Surrogate-model predictions

Nb₃Au(100) on a LuMg(100) substrate | ML-estimated r2SCAN+rVV10 | work of separation 3.4 J/m²
TiRu(110) on a ZnSnAs₂(110) substrate | ML-estimated r2SCAN+rVV10 (remark: this method failed a lab check: work of separation) | work of separation 2.6 J/m²
MgGeP₂(100) on a Zn₂SnO₄(011) [spinel (111)] substrate | ML-estimated r2SCAN+rVV10 | work of separation 2.6 J/m²
TiN(100) on a BaMoO₃(100) substrate | ML-estimated r2SCAN+rVV10 | work of separation 1.9 J/m²
Nb(110) on Ta₃N₅(011) | ML-estimated r2SCAN+rVV10 (remark: this method failed its lab check) | work of separation 2.8 J/m²
SnSe(100) (Pnma) on a PrBr₃(101̄0) substrate | ML-estimated r2SCAN+rVV10 | work of separation 0.3 J/m²
SiTe₂(011̄1) on a Pt₂Si(101) substrate | ML-estimated r2SCAN+rVV10 | work of separation 1.3 J/m²
Ru(101̄1) on an Y₅Si₃(101̄0) substrate | ML-estimated r2SCAN+rVV10 | work of separation 4.6 J/m²
YCu₅(0001) on a VTc(111) substrate | ML-estimated r2SCAN+rVV10 | work of separation 3.5 J/m²
LiO(101̄2) on an InGaSb₂(100) [zincblende (110)] substrate | ML-estimated r2SCAN+rVV10 | work of separation 1.4 J/m²
P42/mnm MgF2(101) on F-43m BP(110) | ML-estimated r2SCAN+rVV10 | work of separation 0.7 J/m²
P2/c ScTaO4(110) on Fm-3m Li2Se(110) | ML-estimated r2SCAN+rVV10 | work of separation 0.7 J/m²
ZrB₂(112̄0) on a P(010) substrate | ML-estimated r2SCAN+rVV10 (remark: this method failed a lab check: work of separation) | work of separation 1.8 J/m²
tetragonal MoO₂(001) on a MgBe₂N₂(0001) substrate | ML-estimated r2SCAN+rVV10 (remark: this method failed a lab check: work of separation) | work of separation 1.5 J/m²
TaN(101̄1) (P6̄m2) on a SbI₃(101̄1) substrate | ML-estimated r2SCAN+rVV10 (remark: this method failed a lab check: work of separation) | work of separation 2.4 J/m²
Li(110) on an Os(0001) substrate | ML-estimated r2SCAN+rVV10 | work of separation 2.9 J/m²
P6/mmm ScB2(0001) on Pm-3n W(111) | ML-estimated r2SCAN+rVV10 | work of separation 6.3 J/m²
Nb₃Sn(110) on a PbSe(110) substrate | ML-estimated r2SCAN+rVV10 (remark: this method failed a lab check: work of separation) | work of separation 2.5 J/m²
Sc₂C(011̄1) on a bcc W(100) substrate | ML-estimated r2SCAN+rVV10 | work of separation 5.1 J/m²
Os(0001) on a V₃S(101) substrate | ML-estimated r2SCAN+rVV10 | work of separation 4.6 J/m²
AuSn₄(110) on a ThSe(100) substrate | ML-estimated r2SCAN+rVV10 | work of separation 1.7 J/m²
Ag₃Sn(100) on a GdScO₃(001) substrate | ML-estimated r2SCAN+rVV10 (remark: this method failed a lab check: work of separation) | work of separation 0.9 J/m²
KBr(110) on a CdZnTe₂(100) [zincblende (110)] substrate | ML-estimated r2SCAN+rVV10 | work of separation 0.5 J/m²
PrCd(111) on a Na₂HgO₂(110) substrate | ML-estimated r2SCAN+rVV10 (remark: this method failed a lab check: work of separation) | work of separation 1.8 J/m²
AgAlSe₂(101) on a CuFeO₂(011̄2) substrate | ML-estimated r2SCAN+rVV10 | work of separation 1.3 J/m²
Fe₃Al₂Si₄(010) on a Nb₃Si₂(110) substrate | ML-estimated r2SCAN+rVV10 | work of separation 4.5 J/m²
CoAl(110) on a cubic GaN(110) substrate | ML-estimated r2SCAN+rVV10 (remark: this method failed a lab check: work of separation) | work of separation 2.2 J/m²
MnSb(101̄0) on a CaO₂(001) substrate | ML-estimated r2SCAN+rVV10 (remark: this method failed a lab check: work of separation) | work of separation 1.1 J/m²
Nb₄O₅(201) on a HfSe₂(0001) substrate | ML-estimated r2SCAN+rVV10 (remark: this method failed a lab check: work of separation) | work of separation 0.7 J/m²
Pd₇Se₄(110) on a Ti₃AlC₂(0001) substrate | ML-estimated r2SCAN+rVV10 | work of separation 4.3 J/m²
TaMoN(001) on a BaZrN₂(001) substrate | ML-estimated r2SCAN+rVV10 (remark: this method failed a lab check: work of separation) | work of separation 0.8 J/m²
YPo(100) on a Li(111) substrate | ML-estimated r2SCAN+rVV10 | work of separation 0.7 J/m²